# ML estimates for real and hypothetical materials (not calculations)

Q: What does ML-r2SCAN+rVV10 with HSE06 band edges give for Fm-3m KCl(110) on Fd-3m La2Zr2O7(110)?
A: The valence band offset of KCl with respect to La₂Zr₂O₇ is -0.7 eV.

Q: What does ML-r2SCAN+rVV10 with HSE06 band edges give for the ZnGa₂O₄ (110) [Fd3̄m]/Cu₃VS₄ (110) [P4̄3m] interface?
A: The valence band offset of ZnGa₂O₄ with respect to Cu₃VS₄ is -2.5 eV.

Q: What does ML-r2SCAN+rVV10 with HSE06 band edges give for the MgAs₄ (100) [P4₁2₁2]/ZrO₂ (110) [Pca2₁] interface?
A: The valence band offset of MgAs₄ with respect to ZrO₂ is 3.3 eV.

Q: What does ML-r2SCAN+rVV10 with HSE06 band edges give for the SrCuAs (0001) [P6₃/mmc]/CaMoO₄ (101) [I4₁/a] interface?
A: The valence band offset of SrCuAs with respect to CaMoO₄ is 4.7 eV.